ML estimates for possibly hypothetical materials (not calculations).

[ML-hybrid DFT (HSE06)] CuCr3TeS4 [Pna2_1]: predicted band gap Eg = 0.35 eV
[ML-G0W0 with spin-orbit coupling] CuMgSi2O6 [C2/c]: predicted band gap Eg = 4.18 eV
[ML-hybrid DFT (HSE06)] Ru2SnP2 [I4/mmm]: predicted band gap Eg = 0.00 eV
[ML-DD-RSH-CAM with spin-orbit coupling] Rb5Al3In2Te10 [P1]: predicted band gap Eg = 2.93 eV
[ML-hybrid DFT (HSE06)] Sr10(O2)(PO4)6 [P-3]: predicted band gap Eg = 4.67 eV
[ML-hybrid DFT (HSE06)] Ag2V3O8 [P6_3mc]: predicted band gap Eg = 1.33 eV
[ML-hybrid DFT (HSE06)] Na2PtTe3 [C2/m]: predicted band gap Eg = 0.65 eV
[ML-hybrid DFT (HSE06)] SmBa3W4O12 [Im-3] (remark: 4f levels left out): predicted band gap Eg = 0.17 eV
[ML-hybrid DFT (HSE06)] FeAs4 [C222_1]: predicted band gap Eg = 1.37 eV
[ML-hybrid DFT (HSE06)] Rh10H22F2N2O4 [P-1]: predicted band gap Eg = 0.15 eV
[ML-hybrid DFT (HSE06)] Sr32OTe31 [R3m]: predicted band gap Eg = 2.39 eV
[ML-hybrid DFT (HSE06)] Sr2FPd3As4 [P-4m2]: predicted band gap Eg = 0.00 eV
[ML-hybrid DFT (HSE06)] Cu2Hg2TeSeI2 [P-1]: predicted band gap Eg = 1.61 eV
[ML-hybrid DFT (HSE06)] BaLaNb2O3N3 [Pmc2_1]: predicted band gap Eg = 2.43 eV
[ML-hybrid DFT (HSE06)] SrGe2B3O8 [Imma]: predicted band gap Eg = 2.48 eV
[ML-hybrid DFT (HSE06)] Rb2ThI6 [Fm-3m]: predicted band gap Eg = 3.83 eV